Surrogate-model predictions for real and hypothetical materials

ML-r2SCAN with HSE06's shift predicts that La₂₆.₄Ti₈.₇Zr₂.₆O₆₂.₃ glass (remark: a learned potential made the glass; this method failed a lab check) has a predicted Tauc gap of 4.7 eV.
ML-r2SCAN with HSE06's shift predicts that ZrTiSe glass (atomic ratio Zr:Ti:Se = 55:13:32) (remark: a learned potential made the glass; this method failed a lab check) has a predicted Tauc gap of 2.7 eV.
ML-r2SCAN with HSE06's shift predicts that B₁₇.₇Si₉.₄La₈.₃Zr₂.₃O₆₂.₃ glass (remark: a learned potential made the glass; this method failed a lab check) has a predicted Tauc gap of 6.2 eV.
ML-r2SCAN with HSE06's shift gives TiPTe glass (atomic ratio Ti:P:Te = 5:9:86) (remark: a learned potential made the glass; this method failed a lab check) a predicted Tauc gap of 0.5 eV.
ML-r2SCAN with HSE06's shift predicts that amorphous Se27Te73 (remark: a learned potential made the glass; this method failed a lab check) has a predicted Tauc gap of 0.6 eV.
ML-r2SCAN with HSE06's shift predicts that amorphous Hf60Ni40 oxynitride with 45% N (remark: a learned potential made the glass; this method failed a lab check) has a predicted Tauc gap of 3.1 eV.
ML-r2SCAN with HSE06's shift predicts that amorphous In52Se44Si4 (remark: a learned potential made the glass; this method failed a lab check) has a predicted Tauc gap of 0.6 eV.
ML-r2SCAN with HSE06's shift gives amorphous Zr22Ga14Te64 (remark: a learned potential made the glass; this method failed a lab check) a predicted Tauc gap of 1.1 eV.
ML-r2SCAN with HSE06's shift gives Zr₂₇.₃Hf₈.₂O₅₁.₆N₁₂.₉ glass (remark: a learned potential made the glass; this method failed a lab check) a predicted Tauc gap of 3.7 eV.
ML-r2SCAN with HSE06's shift predicts that InSb glass (atomic ratio In:Sb = 95:5) (remark: a learned potential made the glass; this method failed a lab check) has a predicted Tauc gap of 0.9 eV.
ML-r2SCAN with HSE06's shift gives Zr₂₆.₉Ta₅.₅O₆₇.₆ glass (remark: a learned potential made the glass; this method failed a lab check) a predicted Tauc gap of 4.9 eV.
ML-r2SCAN with HSE06's shift predicts that Y₃₉.₇Ba₅.₉O₃₂.₁N₂₂.₃ glass (remark: a learned potential made the glass; this method failed a lab check) has a predicted Tauc gap of 2.9 eV.